Machine-learning estimates, not calculations

With ML-predicted r2SCAN+rVV10, we obtain for the Ti3AlC2(0001)/CaSO4(001) interface (remark: this method failed a lab check: work of separation) a separation work of 0.9 J m⁻².
With ML-predicted r2SCAN+rVV10, we obtain for I-4 Zr3Te(110) on P4/mbm V3B2(201) a separation work of 4.4 J m⁻².
Calculations on Tl(0001) on GeO2(101) (rutile structure) with ML-predicted r2SCAN+rVV10 (remark: this method failed a lab check: a work of adhesion's change between two substrates) yield an ideal work of separation (W_sep) of 0.8 J m⁻².
With ML-predicted r2SCAN+rVV10, we obtain for Pm-3n W(100) on P2/c Lu2WO6(101) (remark: this method failed a lab check: work of separation) a separation work of 2.6 J m⁻².
With ML-predicted r2SCAN+rVV10, we obtain for the Nb3Se4(10-10)/ZnRh2O4(110) interface (remark: this method failed a lab check: work of separation) a separation work of 2.2 J m⁻².
With ML-predicted r2SCAN+rVV10, we obtain for the Ru(10-10)/NiS(11-20) interface a separation work of 3.2 J m⁻².
With ML-predicted r2SCAN+rVV10, we obtain for Im-3m Ta(100) on I-42m Cu2ZnSiTe4(001) (remark: this method failed a lab check: work of separation) a separation work of 2.2 J m⁻².
Calculations on I-42d CuGaSe2(101) on R-3m SrCN2(11-20) with ML-predicted r2SCAN+rVV10 yield a separation work of 0.8 J m⁻².
With ML-predicted r2SCAN+rVV10, we obtain for the ZrIr3(110)/CuS2(110) interface a separation work of 3.8 J m⁻².
Calculations on the LiZn(110)/WSi2(101) interface with ML-predicted r2SCAN+rVV10 yield a separation work of 2.4 J m⁻².
With ML-predicted r2SCAN+rVV10, we obtain for the KYS2(10-14)/PbS(100) interface a separation work of 0.9 J m⁻².
With ML-predicted r2SCAN+rVV10, we obtain for Al(111)/PtSi(210) (MnP structure) (remark: this method has passed no lab check, and failed one on pairs that react) an ideal work of separation (W_sep) of 2.3 J m⁻².
With ML-predicted r2SCAN+rVV10, we obtain for the Al(110)/Hf3Te2(001) interface a separation work of 0.4 J m⁻².
Calculations on the ZrMo2O8(11-1)/ZnF2(110) interface with ML-predicted r2SCAN+rVV10 yield a separation work of 0.8 J m⁻².
Calculations on the MoO3(100)/LiF(100) interface with ML-predicted r2SCAN+rVV10 yield a separation work of 0.1 J m⁻².
Calculations on Fm-3m HoTe(100) on I4/mmm NbPd3(001) with ML-predicted r2SCAN+rVV10 yield a separation work of 2.5 J m⁻².
Calculations on the Tm2O2S(0001)/Si(111) interface with ML-predicted r2SCAN+rVV10 yield a separation work of 1.8 J m⁻².
With ML-predicted r2SCAN+rVV10, we obtain for Mg(0001)/CaTiO3(001) (orthorhombic perovskite structure) (remark: this method failed a lab check: a work of adhesion's change between two substrates) an ideal work of separation (W_sep) of 0.9 J m⁻².
With ML-predicted r2SCAN+rVV10, we obtain for the NbIr3(110)/Zr3O(10-11) interface a separation work of 5.3 J m⁻².
With ML-predicted r2SCAN+rVV10, we obtain for the ScNi2(100)/FePt(001) interface a separation work of 4.2 J m⁻².
Calculations on the NbB2(10-11)/BaBiO3(010) interface with ML-predicted r2SCAN+rVV10 (remark: this method failed a lab check: work of separation) yield a separation work of 2.6 J m⁻².
Calculations on the MoSi2(001)/MgO2H2(0001) interface with ML-predicted r2SCAN+rVV10 (remark: this method failed a lab check: work of separation) yield a separation work of 0.4 J m⁻².
With ML-predicted r2SCAN+rVV10, we obtain for Fm-3m ZrC(100) on P213 RuSi(100) (remark: this method failed a lab check: work of separation) a separation work of 3.4 J m⁻².
With ML-predicted r2SCAN+rVV10, we obtain for Nb(110)/Zr-terminated SrZrO3(101) (orthorhombic perovskite structure) (remark: this method failed a lab check: a work of adhesion's change between two substrates) an ideal work of separation (W_sep) of 1.8 J m⁻².
Calculations on the YbSi2(11-21)/Co2MnGa(100) interface with ML-predicted r2SCAN+rVV10 yield a separation work of 3.8 J m⁻².
Calculations on V(110) on RhSi(110) (FeSi structure) with ML-predicted r2SCAN+rVV10 (remark: this method has passed no lab check, and failed one on pairs that react) yield an ideal work of separation (W_sep) of 4.3 J m⁻².
With ML-predicted r2SCAN+rVV10, we obtain for the Ca(100)/SrCaGe(001) interface (remark: this method failed a lab check: work of separation) a separation work of 0.9 J m⁻².
With ML-predicted r2SCAN+rVV10, we obtain for Cr(110)/LaPO4(001) (monazite structure) (remark: this method failed a lab check: a work of adhesion's change between two substrates) an ideal work of separation (W_sep) of 1.3 J m⁻².
With ML-predicted r2SCAN+rVV10, we obtain for the Cu3Au(111)/LiGa(111) interface a separation work of 1.6 J m⁻².
With ML-predicted r2SCAN+rVV10, we obtain for the ScN(100)/Tm2O2S(0001) interface a separation work of 1.4 J m⁻².
Calculations on the HfSi(110)/In(001) interface with ML-predicted r2SCAN+rVV10 yield a separation work of 1.7 J m⁻².
With ML-predicted r2SCAN+rVV10, we obtain for Fm-3m Au(100) on Fm-3m SrCl2(110) (remark: this method failed a lab check: work of separation) a separation work of 0.5 J m⁻².